Surrogate-model predictions

With surrogate r2SCAN, we obtain for As in interstitial configuration with charge -1 in ZrO2 (tetragonal) a rate-limiting migration barrier of 0.9 eV.
With ML-estimated HSE06, we obtain for Ca atom at an interstitial site in charge state +2 in zircon, ZrSiO4 an energy barrier for diffusion (excluding formation) of 0.24 eV.
Calculations on As on Se moving with a neighbouring V_Se with charge +1 in zinc-blende ZnSe with ML-predicted HSE06 yield a hopping barrier for long-range diffusion of 1.64 eV.
Calculations on Ru(Si) diffusing via V(Si) carrying total charge -1 in 3C-SiC with ML-predicted r2SCAN yield a diffusion barrier of 3.86 eV.
Calculations on Fe migration by the vacancy mechanism in YOF (space group R-3m) (rhombohedral, on Y's site, paired with a vacancy of Y, charge -4) with estimated HSE06 yield a hopping barrier for long-range diffusion of 2.76 eV.
Calculations on Ta migration by the interstitial mechanism in Sc2O3 (space group Ia-3) (bixbyite, charge 0) with surrogate HSE06 yield a migration barrier of 2.1 eV.
With ML-predicted r2SCAN, we obtain for Te_O with a neighbouring V_O carrying total charge +2 in Y2O3 (bixbyite) a kinetic barrier to long-range diffusion of 2.42 eV.
Calculations on migration of interstitial Ti in Cu2O (space group Pn-3m) (cuprite, charge +2) with surrogate HSE06 yield an activation energy for migration of 0.72 eV.
Calculations on Mn hopping via vacancies in GaN (space group P63mc) (wurtzite, on Ga's site, paired with a vacancy of Ga, charge -4) with ML-r2SCAN yield a rate-limiting migration barrier of 2.1 eV.
Calculations on vacancy-mediated Ga_Si (V_Si partner) in NiSi (orthorhombic) with ML-predicted r2SCAN yield a rate-limiting migration barrier of 1.59 eV.
Calculations on S atom at an interstitial site carrying total charge +1 in GaP (zinc-blende) with surrogate HSE06 yield a migration enthalpy of 1.35 eV.
Calculations on vacancy-assisted Cl on O sites (with V_O) in the +1 charge state in TiO2 (space group P42/mnm) (rutile) with estimated HSE06 yield a diffusion barrier of 2.6 eV.
Calculations on interstitial Mo diffusion in Al2O3 (space group R-3c) (corundum, charge +6) with ML-predicted HSE06 yield a migration barrier of 4.83 eV.
Calculations on arsenic migration by the interstitial mechanism in C (space group Fd-3m) (diamond-cubic, charge -1) with estimated HSE06 yield a migration barrier of 5.13 eV.
With surrogate r2SCAN, we obtain for the interstitial B atom, q = -1 in Ga2O3 (β-phase) a kinetic barrier to long-range diffusion of 1.59 eV.
Calculations on Ni_i with charge +1 in HfO2 (space group P21/c) (monoclinic) with ML-r2SCAN yield a long-range migration barrier of 2.65 eV.
With ML-estimated HSE06, we obtain for Ru migration by the interstitial mechanism in InP (space group F-43m) (zinc-blende, charge +1) an energy barrier for diffusion (excluding formation) of 0.96 eV.
With ML-predicted r2SCAN, we obtain for Zr atom at an interstitial site, q = +4 in zinc-blende AlAs a hopping barrier for long-range diffusion of 2.08 eV.
With estimated r2SCAN, we obtain for Pd atom at an interstitial site carrying total charge +2 in ZnTe (space group F-43m) (zinc-blende) a long-range migration barrier of 0.65 eV.
Calculations on Hf migration by the vacancy mechanism in CaF2 (space group Fm-3m) (fluorite-type, on Ca's site, paired with a vacancy of Ca, charge 0) with ML-estimated r2SCAN yield a migration barrier of 2.93 eV.
Calculations on F_int^+1 in tetragonal SrTiO3 with estimated r2SCAN yield a migration barrier of 1.84 eV.
Calculations on Sb migration by the interstitial mechanism in HfSiO4 (space group I41/amd) (zircon-type, charge +1) with estimated r2SCAN yield an energy barrier for diffusion (excluding formation) of 0.6 eV.
With estimated r2SCAN, we obtain for interstitial silver diffusion in La2O3 (space group P-3m1) (hexagonal, charge +2) a migration energy of 1.11 eV.
With estimated r2SCAN, we obtain for the As interstitial with charge +1 in LiTaO3 (rhombohedral) a kinetic barrier to long-range diffusion of 0.96 eV.